MnO<sub>2</sub> (P4/ncc) was studied in ML-r²SCAN+U (remark: without LO-TO splitting), where its top optical phonon equals 788 cm-1.
MgMnNbCdO<sub>6</sub> (P1) was studied in ML-r²SCAN+U, where its mean electron mass equals 2.66 m_e.